formula, symmetry, system, method, remark, result
gadolinium molybdate, #230, -, ML-DFT-r2SCAN, -, hole effective mass m_p* 14.3 mₑ
PdTe2/SnSe2 monolayer, -, -, ML-r2SCAN+rVV10 with HSE06 band edges, this method failed a lab check, Schottky barrier to the conduction band 0.17 eV
Zn2HgP2S8, #198, -, ML-DFT-r2SCAN, -, ε(0) 9.5
"Mg0.3125Hg0.6875S/InAs, (001) orientation, at the in-plane lattice constant of GaAs", -, -, ML-HSE06+SOC, this method failed a lab check, conduction band offset of InAs with respect to Hg0.6875Mg0.3125S 0.26 eV
Sb2Se3(100) (Pnma) deposited on SiO2(100) (P41212), -, -, ML-r2SCAN+rVV10 with HSE06 band edges, -, valence band offset of Sb2Se3 with respect to SiO2 3.28 eV
ordered Ba3Sb0.5P1.5, #11, antisite barium on the antimony sublattice (BaSb), ML-r2SCAN+rVV10 with HSE06 band edges, further charges may be stable, (+/0) charge transition level above the VBM 0.90 eV
LiGa(110) (Fd-3m) on a GeTe(110) (Fm-3m) substrate, -, -, ML-r2SCAN+rVV10, this method failed a lab check, separation work 1.14 J m-2
Ba3BiO7, #2, -, ML-DFT-r2SCAN, -, B_0 72 GPa